K6Si2O7 (P21/c), Ga_Si defect by ML-hybrid DFT (HSE06) (remark: further charges may be stable) → ε(+1/0) − Ev 0.6 eV
Hf3TiO8 (P1), Ti_i defect by ML-r2SCAN with HSE06 band edges (remark: further charges may be stable) → ε(+1/0) − Ev 4.0 eV
Cu2InGaO4 (P-3m1), Mg_Cu defect by ML-hybrid DFT (HSE06) (remark: further charges may be stable) → ε(+1/0) − Ev 1.8 eV
Zn2GeSiP4 (I-4), S_P defect by ML-r2SCAN with HSE06 band edges (remark: further charges may be stable) → ε(+1/0) − Ev 1.6 eV
gittinsite (CaZrSi2O7), Zr_Si defect by ML-r2SCAN with HSE06 band edges (remark: further charges may be stable) → ε(+1/0) − Ev 1.0 eV
natrotantite (Na2Ta4O11), Va_O defect by ML-DD-RSH-CAM (remark: further charges may be stable) → ε(+1/0) − Ev 5.2 eV
GaAlO3 (Pna21), Ca on Ga's site by ML-DD-RSH-CAM (remark: further charges may be stable) → ε(+1/0) − Ev 1.3 eV
Cs3NbSe4 (I-4m2), Co_Se defect by ML-hybrid DFT (HSE06) (remark: further charges may be stable) → ε(+1/0) − Ev 1.1 eV
Ti2In4SiSb2Se15 (P21), Sb on Si's site by ML-hybrid DFT (HSE06) (remark: further charges may be stable) → ε(+1/0) − Ev 0.9 eV
Cd4TeSe2S (I-42m), In on Cd's site by ML-hybrid DFT (HSE06) (remark: further charges may be stable) → ε(+1/0) − Ev 1.5 eV
C5Br5AgClN3O3 (P21212), N vacancy by ML-DD-RSH-CAM (remark: further charges may be stable) → ε(+1/0) − Ev 1.5 eV
Lu3AlO6 (Cmc21), F_O defect by ML-r2SCAN with HSE06 band edges (remark: further charges may be stable) → ε(+1/0) − Ev 5.2 eV